formula; functional; remark; barrier height for electrons going from β-AlIn0.5Ga0.5O3 to β-Al1.5Ga0.5O3 [eV]
junction between β-AlGa0.5In0.5O3 and β-Ga0.5Al1.5O3, pseudomorphic on β-Ga2O3(010); an ML model of a dielectric-dependent hybrid + SOC; this method failed a lab check; 1.44